Estimates for ideal, clean interfaces

{"formula": "film of hexagonal Ni3N (10-11) on orthorhombic Y3Ge5 (011)", "xc": "estimated r2SCAN+rVV10", "ideal work of separation [J/m^2]": 3.2}
{"formula": "film of monoclinic Co2Al9 (001) on cubic FeSi (100)", "xc": "estimated r2SCAN+rVV10", "remark": "this method failed a lab check: work of separation", "ideal work of separation [J/m^2]": 3.9}